Estimates, from a fitted model

For each compound: ML-estimated bandgap [eV]; ML-estimated Debye characteristic temperature [K]; ML-estimated bulk modulus [GPa]
K3Nb2AsS11: 2.06 223 19.7
KB1.5Dy1.5P2S10: 3.10 258 29.7
Al0.51Ga0.49P: 2.38 472 88
Sr3Bi1.06N0.8924Br0.0776O0.05: 0.89 251 47.3
CeBi2BrO4: 1.91 265 72
MnSe3: 1.25 223 37.9
In0.75Sb0.25Mo4Se8: 0.51 245 72
CsAlSe2: 3.70 137 15.8
LaAsS2O (P4/nmm): 1.93 263 56
Ca2MgMoO6: 2.75 565 140
Mg3Lu4O9 (R3): 5.93 444 152
Ba2SiTiO6 (P21/c): 3.57 417 93
Na2Mo3As4O20: 3.00 385 51
LaZnAs0.5P0.5O: 1.51 341 82
As2Ca2Eu (P-3m1): 1.16 265 41.9
In32Ir6Te21: 0.47 176 46.4
GaH3: 5.73 257 8.8
Tl2PdSe2O8: 2.58 176 27.9
Ba6Ga2GeTe11: 0.95 161 27.3
K2Si2Hg3S8: 2.87 183 25.4
Cs2Sb2Pt0.1Pd0.9Se6: 1.10 139 18.5
Rb2Sb0.06Ag0.94BiF2Br4: 2.43 151 26.6
Rb1.9Cs0.1Cd3B16O28: 4.63 485 69
Mn3AsSe4Br (P6_3mc): 2.10 196 31.4
NaEuS2O8: 2.94 362 58
Al0.9Mn0.1N: 5.06 830 199
KGa(BrO3)4: 4.92 244 22.8
Cs3Nb0.9Ta0.1O8 (I-42m): 3.70 195 29.5
Zn6B2Te3Cl24: 3.55 162 13.9
Ba4CePd3O12: 1.81 328 106
In0.53Ga0.37Al0.1As0.95P0.05: 1.01 283 67
BiI0.1Br0.9: 0.31 108 19.5